# Approximate values from a learned model for real and hypothetical materials (not simulated directly)

Compound & Space group & Case & Theory & Remark & Result \\
\hline
Hf0.6Al0.4O1.8/Ge & - & - & ML-r²SCAN with hybrid band edges & a learned potential made the glass; this method failed a lab check & electron tunneling barrier 2.87 eV \\
Fe2Ir5O10 (iron iridium oxide) & P21/m & (010) surface plane & ML-DFT (r2SCAN) & - & electron work function 5.10 eV \\
TlCaF5 (thallium calcium fluoride) & Pnma & - & ML-r²SCAN+rVV10 & - & bulk elastic modulus 84 GPa \\
C12H13BrO3 & P21 & - & ML-r²SCAN+rVV10 & - & hole effective mass m_p* 9.5 m0 \\